Learned estimates of DFT results for materials that may not exist

compound, symmetry, case, method, surface formation energy [J/m²]
monoclinic Cu2HgSnTe2Se2, C2, (100) facet, ML-r2SCAN+rVV10, 0.4
Zr8Ta14Mn2Ge32Ir, Ima2, (231) surface, ML-DFT (r2SCAN), 1.5